These calculated values have been blurred a little, so none is exact

Crystal & System & Functional & Remark & Result \\
\hline
3C-SiC & B-vacancy pair ($\mathrm{B_{Si}}$–$\mathrm{V_{Si}}$) & approximate hybrid DFT (HSE06) & B_Si–v_Si can rearrange into a lower defect; v_Si can rearrange into a lower defect & pairing energy (positive = bound) for ($\mathrm{B_{Si}}$–$\mathrm{V_{Si}}$)′′ formed from $\mathrm{B_{Si}}$′ + $\mathrm{V_{Si}}$′ -0.2 eV \\
monoclinic HfO$_2$ & hafnium–oxygen divacancy ($\mathrm{V_{Hf}}$–$\mathrm{V_{O}}$) & approximate hybrid DFT (HSE06) & the host may rearrange around v_Hf–v_O(0); the host may rearrange around v_Hf(0) & pairing energy (positive = bound) for neutral defects 5.74 eV \\